Surrogate-model predictions

crystal, space group, system, method, remark, result
cubic InP, F-43m, Zn substituting for In beside Ge at an In site, ML-estimated HSE06, -, pair binding energy for a Fermi level at the conduction band's bottom 0.28 eV
β-Ga2O3, -, La_Ga-N_O complex, ML-predicted HSE06, shallow levels aren't counted, +1/0 thermodynamic level (from VBM) 1.9 eV